Estimated by a model fitted to DFT

According to surrogate r2SCAN+rVV10, tetragonal Nd2O2Te(103) on top of tetragonal Bi2O2Se(103) has a work of separation (WoS) of 1.33 J/m^2.